a-Se₀.₄₁Sb₀.₃₁Te₀.₁₇Ga₀.₁₁ / an ML model of a learned potential / ρ: 5.33 g/cm³
Ni(001) on HfSi2(101) (C49 structure) / ML-r2SCAN+rVV10 (remark: this method failed a lab check) / work of separation: 4.29 J m-2
LiV3Fe8O20 (P-4m2) / ML-r2SCAN / estimated bandgap energy: 1.18 eV
Ba₃Ni₂PtO₉ (Pnma, orthorhombic), (101) slab, from the bulk band edges / ML-r2SCAN+U / ionization energy: 4.60 eV
bcc Nb, Sb at infinite dilution / ML-r2SCAN / ΔH_sol (elemental solute reference): -1.06 eV
IrPTe (Pca2₁, orthorhombic), temperature: 300 / ML-r2SCAN / direction-averaged phonon thermal conductivity of the isotopically pure crystal at 300 K from the Boltzmann transport equation with r2SCAN: 31.4 W m-1 K-1
Ti₃AlC₂–N-terminated diamond(100) interface / ML-r2SCAN with HSE06 band edges (remark: this method failed a lab check) / n-SBH: 3.57 eV
Zn₄Si (R-3m, rhombohedral), (01-18) slab / ML-r2SCAN / surface energy: 0.58 J m-2
K0.5Na0.5SbO3/PbTiO3 on LaGaO3(001) / an ML model of a dielectric-dependent hybrid + SOC (remark: this method failed a lab check) / VBO (K₀.₅Na₀.₅SbO₃ relative to PbTiO₃): -1.89 eV
Ba₂InCo₂Si₃N₅ (Cc, monoclinic) / ML-r2SCAN+rVV10 (remark: without LO-TO splitting) / maximum zone-center phonon frequency (no LO-TO splitting): 992 cm^-1
Sc₅MgRu₆ (Immm, orthorhombic) / ML-r2SCAN / formation enthalpy: -0.44 eV/atom
Sc₃GaO₆ (P1, triclinic) / ML-r2SCAN / rigidity modulus: 83 GPa
LiVO₃ (R-3, rhombohedral) / ML-r2SCAN and r2SCAN+rVV10 / static dielectric constant: 23.0
La0.5Bi0.5Sc0.75In0.25O3/BaTiO3 on NdScO3(001) / an ML model of a dielectric-dependent hybrid + SOC (remark: this method failed a lab check) / VBO (La₀.₅Bi₀.₅Sc₀.₇₅In₀.₂₅O₃ relative to BaTiO₃): 0.60 eV
Ta₂TcMn (Fm-3m, cubic), (100) slab / ML-RPBE / Ead of Cl using RPBE: -2.24 eV
MgHfRhCu (F-43m, cubic) / ML-r2SCAN / plasma frequency: 5.52 eV
La₆AlZnSi₂Ge₂ (P2₁/c, monoclinic) / ML-r2SCAN / formation enthalpy: -0.72 eV/atom
a-Ta₀.₆₂Ti₀.₃₃Sc₀.₀₅O₂.₂₉ / ML-r2SCAN (remark: a learned potential made the glass) / dielectric constant κ (static): 21.7
Y₂Ta₂Al₃Re₂Si₂ (Cmm2, orthorhombic) / ML-r2SCAN / estimated bandgap energy: 0.00 eV
AgCd₂AlS₄ (I-4, tetragonal), strontium incorporated on the silver sublattice (SrAg), in the growth that favours it most / ML-r2SCAN with HSE06 band edges (remark: further charges may be stable) / formation energy ΔEf with the Fermi level at the center of the bandgap: 1.19 eV
orthorhombic PbZrO₃(100)/cubic MgS(100) / ML-r2SCAN+rVV10 with HSE06 band edges / VBO (PbZrO₃ relative to MgS): 0.23 eV
amorphous Al0.9Zr0.1O1.13N0.28 on GaN / ML-r2SCAN with hybrid band edges (remark: a learned potential made the glass; this method failed a lab check) / CBO (Al₀.₉Zr₀.₁O₁.₁₃N₀.₂₈ relative to GaN): 2.10 eV
Al8Si12Ru5Au20 (P2) / ML-r2SCAN+rVV10 / estimated bandgap energy: 0.00 eV
Er4NiRu3 (P4/mmm) / ML-r2SCAN / formation enthalpy: -0.46 eV/atom